ML-r2SCAN+rVV10 predicts that TaN (10-10) [P-6m2] on cubic InP (111)B (remark: this method failed a lab check) has a work of separation (WoS) of 0.88 J m-2.
ML-r2SCAN predicts that the (11-23) facet of InSc<sub>3</sub>Mg<sub>2</sub>S<sub>8</sub> (R-3m) has a γ<sub>surf</sub> of 0.73 J m-2.